Surrogate-model predictions

We ran surrogate HSE06 on an extra, interstitial K atom beside interstitial H in wurtzite ZnO and found that its complex binding energy with E_F at the conduction band's bottom is -0.33 eV. We ran surrogate HSE06 on Li on Ga's site next to Sn on Ga's site in zinc-blende GaAs and found that its binding energy (positive if they attract) (between neutral defects) is 1.64 eV. We ran ML-HSE06 on the N_Al substitutional defect paired with Ca at a site normally held by Al at nearest-neighbour distance in wurtzite AlN and found that its equilibrium binding energy at the valence band's top is 0.82 eV. We ran surrogate HSE06 on substitutional Si on the In site paired with S at a site normally held by O at nearest-neighbour distance in bixbyite In2O3 and found that its energy released by the reaction S_O(+2) + Si_In(+1) → S_O–Si_In(+3) is 0.49 eV. When K substituting for Hf as a nearest neighbour of In substituting for Hf in Hf0.5Zr0.5O2 in hafnia's polar orthorhombic form, with Hf and Zr in alternate (001) planes is calculated with surrogate HSE06, the reaction energy gain for In_Hf(-1) + K_Hf(+1) → In_Hf–K_Hf(0) is 0.65 eV. We ran ML-estimated HSE06 on substitutional Hf on the Al site immediately neighbouring a single Cu interstitial in α-Al2O3 and found that its charge-neutral pair binding energy is 2.36 eV. We ran surrogate HSE06 on a complex of F replacing a Se atom and substitutional Mo on the W sublattice in bulk 2H-WSe2 and found that its neutral binding energy is 0.11 eV. When Al on Mo's site next to Si on S's site in bulk 2H-MoS2 is calculated with ML-predicted HSE06, the binding energy for all-neutral constituents is 0.95 eV. When the In_Ga-Ti_Ga pair in wurtzite GaN is calculated with estimated HSE06, the complex binding energy for total charge +1 is 0.07 eV. We ran ML-HSE06 on arsenic substituting for boron paired with a chromium atom at an interstitial site in zinc-blende BAs and found that its fixed-charge binding energy (q = +1) is 0.69 eV. When Bi on the Ge site paired with Sb in place of one Si atom in zinc-blende SiGe (an ordered alloy) is calculated with ML-HSE06, the neutral-state association energy is 0.12 eV. We ran ML-estimated HSE06 on a single Sr atom replacing In in the first coordination shell of Mg on the In sublattice in zinc-blende InP and found that its equilibrium binding energy at the conduction band's bottom is -0.25 eV. When Cr at an interstitial site as a nearest neighbour of the N-on-C substitution in diamond (C) is calculated with estimated HSE06, the binding energy of the neutral pair is 3.58 eV. When the 1NN complex of interstitial N with interstitial N in baddeleyite-type HfO2 is calculated with ML-estimated HSE06, the binding energy of the neutral pair is 1.87 eV. We ran estimated HSE06 on C on O's site next to interstitial Na in beta-Ga2O3 (space group C2/m) and found that its pair binding energy for a Fermi level at the host's own trapped hole's level is -1.8 eV. We ran estimated HSE06 on the 1NN complex of the Pd_Si substitutional defect with Ti occupying one Si site in 4H-SiC and found that its stabilization energy of the pair in Pd_Si(-2) + Ti_Si(0) → Pd_Si–Ti_Si(-2) is 0.17 eV. When substitutional S on the O sublattice next to a F atom at an interstitial site in α-quartz GeO2 (space group P3121) is calculated with estimated HSE06, the binding energy (positive if they attract) (Fermi level at the host's own trapped hole's level) is 2.37 eV. When Be on Ga's site next to Zn on In's site in crystalline InGaZnO4, with Ga and Zn ordered in rows is calculated with estimated HSE06, the energy gain upon Be_Ga(-1) + Zn_In(-1) → Be_Ga–Zn_In(-2) is -0.32 eV. When the nearest-neighbour configuration of the O_i defect and Sr occupying one W site in bulk 2H-WS2 is calculated with ML-predicted HSE06, the binding energy for E_F pinned at mid-gap is 0.67 eV. We ran estimated HSE06 on a nearest-neighbor pair of Nb substituting for Si and F on the O site in quartz (SiO2) (space group P3221) and found that its energy gain upon F_O(0) + Nb_Si(0) → F_O–Nb_Si(0) is 2.3 eV. When substitutional I on the O site as a nearest neighbour of a vacancy left by a missing O atom in hexagonal La2O3 is calculated with ML-predicted HSE06, the binding energy with the Fermi level at the conduction band's bottom is 0.92 eV. When a Cr interstitial beside a Te atom occupying a Ge site in germanium is calculated with ML-estimated HSE06, the equilibrium binding energy at the conduction band's bottom is 0.49 eV. When a complex of copper at a gallium site and magnesium in place of one indium atom in In0.5Ga0.5As, with In and Ga in alternate (001) planes (the real alloy is mostly random) is calculated with ML-estimated HSE06, the energy gain upon Cu_Ga(-1) + Mg_In(-1) → Cu_Ga–Mg_In(-2) is -0.19 eV. When a nearest-neighbor pair of a silicon atom at an interstitial site and a chromium interstitial in diamond cubic Si (space group Fd-3m) is calculated with ML-predicted HSE06, the binding energy (positive if they attract) (between neutral defects) is 2.28 eV.